Estimates from a network trained on simulations for known or invented materials (not simulated directly)

crystal & method & remark & estimated Tauc gap [eV] \\
\hline
amorphous aluminum zirconium hafnium oxide (Zr/(Al+Zr+Hf) = 0.28, Hf/(Al+Zr+Hf) = 0.23) & ML-r2SCAN with HSE06's shift & a learned potential made the glass; this method failed a lab check & 5.46 \\
amorphous S-Te-In (28 at.% Te and 10 at.% In, balance S) & ML-r2SCAN with HSE06's shift & a learned potential made the glass; this method failed a lab check & 0.94 \\
amorphous AlSiHfON (17.2 at.% Al, 16.4 at.% Si, 5.5 at.% Hf, 43.9 at.% O and 17.1 at.% N) & ML-r2SCAN with HSE06's shift & a learned potential made the glass; this method failed a lab check & 4.72 \\
amorphous silicon germanium hafnium oxide (Si$_{0.41}$Ge$_{0.39}$Hf$_{0.2}$O$_2$) & ML-r2SCAN with HSE06's shift & a learned potential made the glass; this method failed a lab check & 5.59 \\
amorphous SiAlON (30.9 at.% Si, 10.3 at.% Al, 21.7 at.% O and 37 at.% N) & ML-r2SCAN with HSE06's shift & a learned potential made the glass; this method failed a lab check & 4.97 \\
amorphous SiSrON (32.6 at.% Si, 4 at.% Sr, 51.3 at.% O and 12 at.% N) & ML-r2SCAN with HSE06's shift & a learned potential made the glass; this method failed a lab check & 5.73 \\
amorphous zirconium lanthanum titanium strontium oxide (La/(Zr+La+Ti+Sr) = 0.27, Ti/(Zr+La+Ti+Sr) = 0.26, Sr/(Zr+La+Ti+Sr) = 0.13) & ML-r2SCAN with HSE06's shift & a learned potential made the glass; this method failed a lab check & 4.64 \\
amorphous Zr55Y38Sb7 oxide & ML-r2SCAN with HSE06's shift & a learned potential made the glass; this method failed a lab check & 4.92 \\
amorphous (Zr$_{0.84}$Hf$_{0.16}$)O$_2$ & ML-r2SCAN with HSE06's shift & a learned potential made the glass; this method failed a lab check & 5.08 \\
amorphous zirconium hafnium lanthanum barium oxide (Hf/(Zr+Hf+La+Ba) = 0.25, La/(Zr+Hf+La+Ba) = 0.21, Ba/(Zr+Hf+La+Ba) = 0.12) & ML-r2SCAN with HSE06's shift & a learned potential made the glass; this method failed a lab check & 5.28 \\
amorphous tantalum bismuth hafnium tungsten oxide (Bi/(Ta+Bi+Hf+W) = 0.29, Hf/(Ta+Bi+Hf+W) = 0.18, W/(Ta+Bi+Hf+W) = 0.12) & ML-r2SCAN with HSE06's shift & a learned potential made the glass; this method failed a lab check & 4.06 \\
amorphous Sb-Se-Al (35 at.% Se and 22 at.% Al, balance Sb) & ML-r2SCAN with HSE06's shift & a learned potential made the glass; this method failed a lab check & 0.80 \\
amorphous B48In14Se38 & ML-r2SCAN with HSE06's shift & a learned potential made the glass; this method failed a lab check & 1.76 \\
amorphous Se-Si-S (30 at.% Si and 12 at.% S, balance Se) & ML-r2SCAN with HSE06's shift & a learned potential made the glass; this method failed a lab check & 2.65 \\
amorphous tantalum aluminum titanium oxide (Al/(Ta+Al+Ti) = 0.34, Ti/(Ta+Al+Ti) = 0.05) & ML-r2SCAN with HSE06's shift & a learned potential made the glass; this method failed a lab check & 4.66 \\
amorphous titanium hafnium oxide (Ti$_{0.52}$Hf$_{0.48}$O$_2$) & ML-r2SCAN with HSE06's shift & a learned potential made the glass; this method failed a lab check & 4.17 \\